# Learned estimates of DFT results for materials that may not exist (not calculations)

crystal; space group; case; theory; remark; result
Ag3Dy2KTe5; C2/c; -; ML-r²SCAN+rVV10; -; effective mass of electrons 0.57 m_e
interface of Ba0.5Pb0.5Hf0.5Ti0.5O3 with BaSn0.25Ti0.75O3, strained to NdScO3 (001); -; -; an ML model of a dielectric-dependent hybrid + spin-orbit coupling; this method failed a lab check; valence band offset (Ba0.5Pb0.5Hf0.5Ti0.5O3 relative to BaSn0.25Ti0.75O3) 0.63 eV
At4CsRb2Tl; P4/mmm; (105) facet; ML-DFT-r2SCAN; -; IP 5.03 eV
BiGdS3; Pnma; (210) facet; ML-DFT-PBEsol; -; IP 5.58 eV
CdMgTe2; R3m; (0001) facet, from the bulk band edges; ML-r²SCAN+rVV10; -; IP 5.89 eV
Hf; P63/mmc; dilute Ag solute; ML-DFT-r2SCAN; -; enthalpy of solution from the pure element 0.45 eV
interface of KTa0.75Nb0.25O3 with CaTiO3, strained to Ba0.5Ca0.5GeO3 (001); -; -; an ML model of a dielectric-dependent hybrid + spin-orbit coupling; this method failed a lab check; conduction band offset (CaTiO3 relative to KTa0.75Nb0.25O3) 0.54 eV
amorphous Si78Nb14B8 oxynitride with 29% N; -; -; ML-DFT-r2SCAN; a learned potential made the glass; static relative permittivity 6.48